crystal; symmetry; theory; C11 [GPa]
trigonal Au5Ni6Zn6ScCa5Ba; P-3m1; ML-r²SCAN; 122
monoclinic Mn4LaO8; C2/m; ML-r2SCAN+U; 219
orthorhombic La4AsP3; Cmmm; ML-r²SCAN; 142
tetragonal Al4AgLa2; P-4m2; ML-r2SCAN+rVV10; 120
tetragonal RuNb7; I4/mmm; ML-r²SCAN; 296
monoclinic Zn5Au4Ag2; P2/m; ML-r²SCAN; 159
tetragonal Cu3ZrLa2; P4/mmm; ML-r²SCAN; 104
tetragonal Al2PtIrRu2Mn2; P-4m2; ML-r²SCAN; 397
monoclinic W2Ta3B5; C2/c; ML-r²SCAN; 592
orthorhombic Pd6Cu2InS6; Pnn2; ML-r2SCAN+rVV10; 156
tetragonal SRuGa; P4/nmm; ML-r²SCAN; 223
orthorhombic CuPuZn2S4; Cmcm; ML-r2SCAN+rVV10; 125
hexagonal Ga2PtY6; P-62m; ML-r²SCAN; 98
Mg2CaPd4Ge; P4/mmm; ML-r²SCAN; 149
orthorhombic Co5Ta3; Cmmm; ML-r²SCAN; 325
tetragonal Cu7Ge3As3S8; P-4m2; ML-r²SCAN; 124